This document contains no calculations or measurements, only machine-learned estimates of what each named method would give. Some random noise has been added.

Within the ML-estimated hybrid DFT (HSE06) approximation, the Eb (isolated defects minus complex) for neutral pair from neutral constituents for a nearest-neighbor Cu_Si–Y_Ge pair in zinc-blende SiGe (F-43m, modeled as an ordered alloy) takes the value 2.5 eV.
With ML-estimated DFT (r2SCAN), the segregation energy (minimum dopant energy over interface sites minus its energy within the semiconductor) for the C_Si substitutional defect at the interface of HfGe on Si(110) (remark: an idealized interface) is about -1.6 eV.
We report the ML-estimated DFT (r2SCAN) work of separation after relaxation for the Hf(0001)/Mo-ended Mo3Si(110) interface after the addition of O at 3.0 atoms per nm² (remark: not checked against measurements) as 3.3 J/m².
In the case of a defect pair of a Na interstitial defect and a vanadium interstitial defect in N2OSi2 (Cmc21), the association energy for neutral pair from neutral constituents (> 0 is attractive) from ML-estimated hybrid DFT (HSE06) is about 1.3 eV.
[ML-estimated DFT (r2SCAN)] The dopant segregation energy for substitutional Se on the Ge site where TaC (rock salt) meets Ge(100) (remark: an idealized interface) is -2.4 eV.
The ML-estimated hybrid DFT (HSE06) binding energy (positive if they attract) (between neutral defects) for interstitial Fe next to interstitial Nb in zinc-blende ZnS (F-43m) is 2.8 eV.
In ML-estimated r2SCAN+rVV10, the relaxed film-substrate work of separation associated with Pt(111) in contact with YF3(010) across an interface containing an amount of Cr equivalent to 0.33 ML (remark: this method failed a lab check: a work of adhesion's change between two substrates) is 0.6 J/m².
Density functional theory with ML-estimated hybrid DFT (HSE06) puts the interstitial trapping energy for an interstitial Cu atom trapped by a monovacancy with one Se substituted in its first shell in α-Ge (remark: all defects neutral) at 3.7 eV.
